Surrogate-model predictions for possibly hypothetical materials (not first-principles results)

tetragonal CdIn2O4 in P-42m, No. 111 was studied in ML-r2SCAN+rVV10, where its effective hole mass equals 2.48 m0. Within ML-r2SCAN+U+rVV10, rhombohedral Li2CaMnCl6 in R3, No. 146 is found to have an effective hole mass of 8.3 m0. Within ML-r²SCAN, Cs2Sr(SeO3)2 in R-3m is found to have an effective hole mass of 6.7 m0. triclinic C11H12ClNO4 in P-1, No. 2 was studied in ML-r²SCAN, where its effective hole mass equals 9.5 m0. Within ML-r2SCAN+rVV10, triclinic C19H16N2RhSn in P1, No. 1 is found to have an effective hole mass of 11.0 m0. monoclinic Ag2MgSn2Br8 in C2/m, No. 12 was studied in ML-HSE06 with spin-orbit coupling where it matters, averaged at 300 K, over all directions, where its average hole effective mass (HSE06) equals 1.17 m0. Within ML-r2SCAN+rVV10, monoclinic Rb2NpI4Br2 in C2/m, No. 12 is found to have an effective hole mass of 1.97 m0. monoclinic K2BaNb2O7 in C2/m, No. 12 was studied in ML-r²SCAN, where its effective hole mass equals 3.4 m0. Within ML-r²SCAN, monoclinic Na2ZrS3 in C2/m, No. 12 is found to have an effective hole mass of 1.11 m0. Ra8H12BrF3 in Pm-3m was studied in ML-r²SCAN, where its effective hole mass equals 0.73 m0. monoclinic FrMgAl2F9 in P2_1, No. 4 was studied in ML-r²SCAN, where its effective hole mass equals 17.9 m0. Within ML-r2SCAN+rVV10, monoclinic TeS2 in P2_1, No. 4 is found to have an effective hole mass of 0.81 m0. Within ML-r²SCAN, triclinic Zn2(HF2)2F in P-1, No. 2 is found to have an effective hole mass of 6.2 m0. Within ML-r²SCAN, KLi3GeO4 in P-1 is found to have an effective hole mass of 6.2 m0. tetragonal CeCd2Ge4O12 in P4/nbm, No. 125 was studied in ML-r2SCAN+U, where its effective hole mass equals 3.4 m0. Within ML-r2SCAN+rVV10, monoclinic Rb2CaCd2Te4 in C2/m, No. 12 is found to have an effective hole mass of 0.77 m0. Co2As2PO10 in P212121 was studied in ML-r2SCAN+U, where its effective hole mass equals 20.7 m0. Within ML-r²SCAN, LiAsTeO6 in P-31c is found to have an effective hole mass of 4.6 m0. Within ML-r2SCAN+rVV10, trigonal Cu2B3N3I2 in P321, No. 150 is found to have an effective hole mass of 1.00 m0. triclinic N18H10O4 in P-1, No. 2 was studied in ML-r2SCAN+rVV10, where its effective hole mass equals 10.1 m0. MFM-300(Sc) (C16H8O10Sc2) was studied in ML-r2SCAN+rVV10, where its effective hole mass equals 6.0 m0. tetragonal Na3Co7O14 in P-4n2, No. 118 was studied in ML-r2SCAN+U, where its effective hole mass equals 10.3 m0. tetragonal Na2SrV4O12 in P4/nbm, No. 125 was studied in ML-r²SCAN, where its effective hole mass equals 5.9 m0. Within ML-HSE06 with spin-orbit coupling where it matters, averaged at 300 K, orthorhombic NaH in Fddd, No. 70 is found to have an average hole effective mass (HSE06) of 1.61 m0.